ZrPtPdAu in Pmmm / ML-r²SCAN / imaginary part of the dielectric constant due to interband transitions at 1 eV: 12
LaV5S10 in P21212 / ML-r²SCAN / imaginary part of the dielectric constant due to interband transitions at 1 eV: 6
BaZn3 in Pmmn / ML-r²SCAN / imaginary part of the dielectric constant due to interband transitions at 1 eV: 29
Sc4GeAs2Se in I4mm / ML-r²SCAN / imaginary part of the dielectric constant due to interband transitions at 1 eV: 15
TiNiGe2 in Pmmn / ML-r²SCAN / imaginary part of the dielectric constant due to interband transitions at 1 eV: 33
La2YB10Sb12Ru5 in R3 / ML-r²SCAN / imaginary part of the dielectric constant due to interband transitions at 1 eV: 10
Bi3ZrSn2N2 in P3m1 / ML-r²SCAN / imaginary part of the dielectric constant due to interband transitions at 1 eV: 30
Sc7CuP16Pd56 in P63mc / ML-r²SCAN / imaginary part of the dielectric constant due to interband transitions at 1 eV: 37
CuAg2Zn8 in C2/m / ML-r²SCAN / imaginary part of the dielectric constant due to interband transitions at 1 eV: 38
Ca7Pt24SnO48 in Cmmm / ML-r²SCAN / imaginary part of the dielectric constant due to interband transitions at 1 eV: 3.1
SnIn6Bi2 in P-62m / ML-r²SCAN+rVV10 / imaginary part of the dielectric constant due to interband transitions at 1 eV: 80
LaRuIrP2 in C2/m / ML-r²SCAN / imaginary part of the dielectric constant due to interband transitions at 1 eV: 19
HfV in P4/nmm / ML-r²SCAN / imaginary part of the dielectric constant due to interband transitions at 1 eV: 34
Ni12GaGe5 in Immm / ML-r²SCAN / imaginary part of the dielectric constant due to interband transitions at 1 eV: 46
CaYNiAl in Amm2 / ML-r²SCAN / imaginary part of the dielectric constant due to interband transitions at 1 eV: 32
Sr4ZnIn2 in I4/mmm / ML-r²SCAN / imaginary part of the dielectric constant due to interband transitions at 1 eV: 29